| Compound | Method | Spacing [Å] |
|---|---|---|
| TiN(001)/Y₂SiO₅(−111) (X2 oxyorthosilicate structure) | ML-r2SCAN+rVV10 | 2.02 |
| Al(111)/LaB₆(111) (calcium hexaboride structure) | ML-r2SCAN+rVV10 | 1.99 |
| Sb(0001)/Sc₂O₃(110) (bixbyite structure) | ML-r2SCAN+rVV10 | 2.51 |
| Pb(111) on ReO3(110) (rhenium trioxide structure) | ML-r2SCAN+rVV10 | 2.05 |
| Ni(111)/CeO₂(110) (fluorite structure) | ML-r2SCAN+rVV10 | 1.76 |
| AgMg(110) on TaN-ended TaN(10−11) (tungsten carbide structure) | ML-r2SCAN+rVV10 | 2.22 |
| Be(0001)/ZrC(001) (rock salt structure) | ML-r2SCAN+rVV10 | 2.09 |
| TiN(001) on LaInO3(100) (orthorhombic perovskite structure) | ML-r2SCAN+rVV10 | 1.92 |
| W(110)/Ga₂O₃(010) (β-gallia structure) | ML-r2SCAN+rVV10 | 1.53 |
| Al(111)/MgTiO₃(10−14) (ilmenite structure) | ML-r2SCAN+rVV10 | 1.60 |
| Sb(0001) on ZnF2(100) (rutile structure) | ML-r2SCAN+rVV10 | 2.70 |
| Cu₃Au(111)/ZnTiO₃(0001) (ilmenite structure) | ML-r2SCAN+rVV10 | 1.99 |
| Ga(010)/Li₃PO₄(010) (lithiophosphate structure) | ML-r2SCAN+rVV10 | 2.74 |
| In(101)/RuO₂(101) (rutile structure) | ML-r2SCAN+rVV10 | 1.66 |
| Al(111)/B₂O₃(01−11) (trigonal boria structure) | ML-r2SCAN+rVV10 | 2.72 |
| Os(0001)/AlPO₄(10−12) (berlinite structure) | ML-r2SCAN+rVV10 | 1.92 |
| Fe(110)/SiC(110) (zinc blende structure) | ML-r2SCAN+rVV10 | 1.81 |
| Ta(110) on Ta-ended Ta2AlC(0001) (211 MAX structure) | ML-r2SCAN+rVV10 | 2.45 |
| Ti(0001)/Pd₂Si(0001) (Fe2P structure) | ML-r2SCAN+rVV10 | 1.96 |
| In(101)/Ni₂Si(101) (Co2Si structure) | ML-r2SCAN+rVV10 | 1.90 |
| Ni(001) on V-ended SrVO3(001) (cubic perovskite structure) | ML-r2SCAN+rVV10 | 1.77 |
| Ag(111)/SrF₂(111) (fluorite structure) | ML-r2SCAN+rVV10 | 2.67 |
| Pt₃Sn(111)/LiGaO₂(100) (β-NaFeO2 structure) | ML-r2SCAN+rVV10 | 2.18 |
| Sr(001)/LaScO₃(001) (orthorhombic perovskite structure) | ML-r2SCAN+rVV10 | 1.88 |